These calculated values have been blurred a little, so none is exact

compound & system & theory & remark & E(+/0) - E$_{VBM}$ [eV] \\
\hline
4H-SiC & B on the C site next to interstitial H & approximate hybrid DFT (HSE06) & at or just beyond a band edge in HSE06 & -0.39 \\